Estimates for ideal, clean interfaces

With estimated r2SCAN+rVV10, we obtain for I4/mcm Hf2Ge(112) on R-3m Sr2NI(10-14) (remark: this method failed a lab check: work of separation) a W_sep of 1.59 J m⁻².
Calculations on Pt2Si(100)/BaO(100) with estimated r2SCAN+rVV10 (remark: this method failed a lab check: work of separation) yield a W_sep of 0.94 J m⁻².
Calculations on PbF2(111)/BaB2O4(11-20) with estimated r2SCAN+rVV10 yield a W_sep of 0.84 J m⁻².
Calculations on TaTe2(20-1)/ScPd3(111) with estimated r2SCAN+rVV10 yield a W_sep of 1.54 J m⁻².
With estimated r2SCAN+rVV10, we obtain for BiTi8O7(010)/RbI(100) (remark: this method failed a lab check: work of separation) a W_sep of 0.42 J m⁻².
With estimated r2SCAN+rVV10, we obtain for FeAl6(100)/Ra(110) a W_sep of 1.55 J m⁻².
With estimated r2SCAN+rVV10, we obtain for PtSe2(0001)/Ti3Al(0001) a W_sep of 2.05 J m⁻².
With estimated r2SCAN+rVV10, we obtain for FePt(101)/MgTe(10-10) (remark: this method failed a lab check: work of separation) a W_sep of 1.22 J m⁻².
With estimated r2SCAN+rVV10, we obtain for CuAu(110)/hexagonal MoTe2(0001) (remark: this method failed a lab check: work of separation) a W_sep of 0.93 J m⁻².
With estimated r2SCAN+rVV10, we obtain for Ti3B4(001)/Co2Si(101) a W_sep of 4.65 J m⁻².
Calculations on Pmmn Cu3Sn(001) on P4/mbm V3B2(110) with estimated r2SCAN+rVV10 yield a W_sep of 3.64 J m⁻².
With estimated r2SCAN+rVV10, we obtain for ThN(111)/Au(100) a W_sep of 3.69 J m⁻².
Calculations on Au(100)/TmNiSb(110) with estimated r2SCAN+rVV10 (remark: this method failed a lab check: work of separation) yield a W_sep of 2.28 J m⁻².
With estimated r2SCAN+rVV10, we obtain for Hf3Te2(001)/BaAl2O4(0001) (remark: this method failed a lab check: work of separation) a W_sep of 0.41 J m⁻².
With estimated r2SCAN+rVV10, we obtain for Im-3m Na(110) on P63mc ZnO(11-20) (remark: this method failed a lab check: work of separation) a W_sep of 0.96 J m⁻².
Calculations on BaHI(001)/KBr(100) with estimated r2SCAN+rVV10 yield a W_sep of 0.24 J m⁻².
With estimated r2SCAN+rVV10, we obtain for Cmce Ga(001) on Fd-3m Si(110) (remark: this method failed a lab check: work of separation) a W_sep of 1.78 J m⁻².
With estimated r2SCAN+rVV10, we obtain for LaCu2(0001)/HfS2(0001) (remark: this method failed a lab check: work of separation) a W_sep of 1.61 J m⁻².
Calculations on P-3m1 Sc2C(01-11) on P63/mmc Zr(0001) with estimated r2SCAN+rVV10 yield a W_sep of 2.67 J m⁻².
Calculations on a film of Ru(0001) on BaO-ended cubic perovskite-structured BaTiO3(001) with estimated r2SCAN+rVV10 (remark: this method failed a lab check: a work of adhesion's change between two substrates) yield a W_sep of 0.87 J m⁻².
Calculations on K(110)/Ti5Si3(10-11) with estimated r2SCAN+rVV10 yield a W_sep of 0.92 J m⁻².
Calculations on I41/amd Mo2N(001) on P4/mmm TiAlN2(110) [rock salt (100)] with estimated r2SCAN+rVV10 yield a W_sep of 4.06 J m⁻².
Calculations on MgB2(10-10)/CaMgC2O6(10-14) with estimated r2SCAN+rVV10 (remark: this method failed a lab check: work of separation) yield a W_sep of 1.08 J m⁻².
Calculations on PdSi(111)/Ho(10-11) with estimated r2SCAN+rVV10 yield a W_sep of 3.59 J m⁻².
With estimated r2SCAN+rVV10, we obtain for AlPO4(0001)/Na2Se(111) a W_sep of 1.37 J m⁻².
With estimated r2SCAN+rVV10, we obtain for Pd(100)/Nb3Si2(110) a W_sep of 5.08 J m⁻².
With estimated r2SCAN+rVV10, we obtain for Te3SeO8(001)/CaMg2Sb2(0001) a W_sep of 0.56 J m⁻².
Calculations on In2Si2O7(010)/CeO2(111) with estimated r2SCAN+rVV10 yield a W_sep of 1.16 J m⁻².
Calculations on LiBr(110)/MoO3(100) with estimated r2SCAN+rVV10 yield a W_sep of 0.26 J m⁻².
Calculations on TiAlN2(110) [rock salt (100)]/TaB2(10-11) with estimated r2SCAN+rVV10 yield a W_sep of 1.6 J m⁻².
With estimated r2SCAN+rVV10, we obtain for Re(10-10)/ThRh3(100) a W_sep of 5.14 J m⁻².
Calculations on Au(100)/Hf3Al3C5(0001) with estimated r2SCAN+rVV10 yield a W_sep of 3.36 J m⁻².